Q: What does ML-DFT-r2SCAN give for Zn2Ga3NiY3 in P-62m?
A: The luminous transmittance of a 10 nm thick film is 23.3 %.

Task: estimate the ML-DFT-r2SCAN result for NiY4Si in C2/c.
Answer: ρλ product along the best axis 23.8 ×10⁻¹⁶ Ω m²

Task: estimate the ML-DFT-r2SCAN result for Ni3AlTi2 in P-3m1.
Answer: imaginary dielectric function ε2 (interband only) at 2 eV 14.1

Task: estimate the ML-DFT-r2SCAN result for GaNiON in Pca21.
Answer: maximum energy harvesting figure of merit 6.62 GPa